Estimated by a model fitted to DFT

- c-In2O3, Be on the In sublattice immediately neighbouring F at an interstitial site: ML-HSE06 binding energy, neutral complex from neutral partners 0.97 eV
- monoclinic HfO2 (P21/c), P on the Hf site paired with W substituting for Hf: estimated HSE06 (remark: shallow levels aren't counted) -1/-2 thermodynamic level (from VBM) 4.93 eV
- alpha-quartz SiO2, pair made of an interstitial vanadium atom and an oxygen-site vacancy: ML-hybrid DFT (HSE06) complex binding energy (isolated defects minus complex) for neutral defects 1.23 eV
- hafnon (hafnium silicate), Sc at the Si position neighboring interstitial vanadium: ML-predicted HSE binding energy (positive if they attract) (Sc_Si(-1) + vanadium_i(+1) → Sc_Si–vanadium_i(0)) 0.85 eV
- cubic Sc2O3, Si on O's site next to interstitial Co: ML-estimated HSE06 binding energy for Si_O(+4) + Co_i(+1) → Si_O–Co_i(+5) -0.21 eV
- alpha-SnO, single H interstitial with an extra N atom between lattice sites as its nearest neighbour: ML-predicted HSE06 binding energy when E_F lies at the conduction band's bottom 1.28 eV
- diamond cubic Si, first-neighbour pair formed by interstitial C and Mn at an interstitial site: ML-estimated HSE06 (remark: shallow levels aren't counted) energy of the +1/0 transition below the conduction band bottom 0.3 eV
- zinc-blende ZnTe, +4 state of the interstitial Zr atom: estimated r2SCAN long-range migration barrier 1.65 eV
- fluorite CaF2, O atom at an interstitial site beside an Al_Ca substitution: ML-estimated HSE06 (remark: shallow levels aren't counted) +1/0 level, VBM-referenced 3.54 eV
- SiC, interstitial He atoms in charge state +2, 3C: estimated HSE06 migration barrier 2.12 eV
- 2H-AlN, substitutional Ga on the N site immediately neighbouring a single Cd atom replacing Al: ML-HSE06 energy released by the reaction Cd_Al(-1) + Ga_N(+1) → Cd_Al–Ga_N(0) 1.28 eV
- Hf0.5Zr0.5O2 in hafnia's polar orthorhombic form, with Hf and Zr in alternate (001) planes, substitutional Sc on the Hf sublattice paired with substitutional Sc on the Zr sublattice: ML-predicted HSE06 binding energy (positive if they attract) (Fermi level at the conduction band's bottom) -0.12 eV
- anatase TiO2 (I41/amd), Si replacing a Ti atom next to interstitial Mn: ML-HSE06 (remark: shallow levels aren't counted) transition level above valence band (+7/+5) 1.17 eV
- zinc-blende GaAs (F-43m), I occupying one As site with a single Te atom replacing As as its nearest neighbour: surrogate HSE06 stabilization energy of the pair in I_As(+2) + Te_As(+1) → I_As–Te_As(+3) -0.58 eV
- wurtzite GaN, complex of Ge on the Ga site and a Be_i interstitial: ML-estimated HSE06 binding energy (positive if they attract) (Ge_Ga(+1) + Be_i(+2) + 2 e⁻ → Ge_Ga–Be_i(+1)) 0 eV
- zinc-blende ZnS (F-43m), Ge at a site normally held by Zn with the Mn-on-Zn substitution as its nearest neighbour: estimated HSE06 binding energy (positive if they attract) (Ge_Zn(+2) + Mn_Zn(0) → Ge_Zn–Mn_Zn(+2)) 0.16 eV